# Values estimated by a neural network for real and hypothetical materials

ML-HSE06 + spin-orbit coupling predicts that the InxAl1−xP (x = 0.0625)–AlAs1−xPx (x = 0.4375) heterointerface grown on GaAs0.8125P0.1875(001) (remark: this method failed a lab check) has a valence band lineup (In0.0625Al0.9375P measured from AlAs0.5625P0.4375) of -0.19 eV.
ML-HSE06 + spin-orbit coupling predicts that the InxGa1−xAs (x = 0.5625)–Al0.3125Ga0.6875As0.6875P0.3125 heterointerface grown on AlAs0.6875P0.3125(001) (remark: this method failed a lab check) has a valence band lineup (In0.5625Ga0.4375As measured from Al0.3125Ga0.6875As0.6875P0.3125) of 0.55 eV.